crystal	space group	functional	result
ordered AgIn0.5Al0.5O2	C2/m, no. 12	ML-r2SCAN	electronic part of the relative permittivity at the r²SCAN level 5.16
MgCoCrS4	Imma, no. 74	ML-r2SCAN	electronic contribution to the dielectric constant 8.8
ScGaO3	C2/c	ML-HSE06	electronic contribution to the dielectric constant 3.61
Li2Pb(OH)6	P2_1/c, no. 14	ML-r2SCAN	electronic contribution to the dielectric constant 3.04
TiGeS2O10	C2/c, no. 15	ML-HSE06	electronic contribution to the dielectric constant 3.14
Pb5Ge4ZrO15	R3m	ML-r2SCAN	electronic contribution to the dielectric constant 5.43
LiSc3In4Po2Se6	Pc	ML-r2SCAN	electronic part of the relative permittivity at the r²SCAN level 12.7
BaPbZr2S6	Pmn21	ML-HSEsol	electronic contribution to the dielectric constant 8.5